Surrogate-model predictions

monoclinic gallia, Na_Ga-Li_i complex | ML-predicted HSE06 (remark: shallow levels aren't counted) | E(+2/+1) - E_VBM: 0.32 eV
cubic indium sesquioxide, Mo_In-Si_In complex | ML-predicted HSE06 (remark: shallow levels aren't counted) | E(+3/+2) - E_VBM: 2.28 eV
wurtzite aluminium nitride, As_N-Lu_Al complex | surrogate HSE06 (remark: shallow levels aren't counted) | E(+1/0) - E_VBM: 1.57 eV
rutile germanium oxide (P42/mnm), P_O-Se_O complex | ML-predicted HSE06 (remark: shallow levels aren't counted) | E(+5/+3) - E_VBM: 0.81 eV
m-hafnium dioxide, B_Hf-Y_Hf complex | ML-HSE06 (remark: shallow levels aren't counted) | E(−2/−3) - E_VBM: 5.57 eV
4H-carborundum, S_C-Sb_Si complex | estimated HSE06 (remark: shallow levels aren't counted) | E(+2/+1) - E_VBM: 1.71 eV
θ-aluminium oxide, C_Al-Cr_i complex | ML-HSE06 (remark: shallow levels aren't counted) | E(−1/−2) - E_VBM: 6.01 eV
diamond-cubic Ge (Fd-3m), As on Ge's site next to K on Ge's site | estimated HSE06 (remark: shallow levels aren't counted) | E(−1/−2) - E_VBM: 0.58 eV